{"compound": "CuMg2Li2(11-20)", "space_group": "R-3m, No. 166", "method": "ML-LDA", "WF [eV]": 3.83}
{"compound": "AuCAs", "space_group": "Cmcm", "system": "(010) surface", "method": "ML-r2SCAN", "WF [eV]": 4.79}
{"compound": "AlFeNb(011)", "space_group": "Amm2, No. 38", "method": "ML-r2SCAN", "WF [eV]": 4.14}
{"compound": "BaSb2(120)", "space_group": "Pnnm, No. 58", "method": "ML-r2SCAN", "WF [eV]": 3.40}
{"compound": "Hf4NaS8(0001)", "space_group": "R-3m, No. 166", "method": "ML-r2SCAN", "WF [eV]": 2.99}
{"compound": "Rh2ScSi2(001)", "space_group": "I4/mmm, No. 139", "method": "ML-r2SCAN", "WF [eV]": 3.23}
{"compound": "Zr2Ge(100)", "space_group": "I4/mcm, No. 140", "method": "ML-r2SCAN", "WF [eV]": 3.58}
{"compound": "VTmB4(11-24)", "space_group": "P6/mmm, No. 191", "method": "ML-r2SCAN", "WF [eV]": 3.72}
{"compound": "SnAuZr(100)", "space_group": "Pnma, No. 62", "method": "ML-r2SCAN", "WF [eV]": 3.35}
{"compound": "Pt5Au", "space_group": "C2/m", "system": "(021) surface", "method": "ML-LDA", "WF [eV]": 5.87}
{"compound": "Al5Pt3(221)", "space_group": "Cmmm, No. 65", "method": "ML-r2SCAN", "WF [eV]": 4.62}
{"compound": "YCa3Te4(01-15)", "space_group": "R-3m, No. 166", "method": "ML-r2SCAN+rVV10", "WF [eV]": 2.77}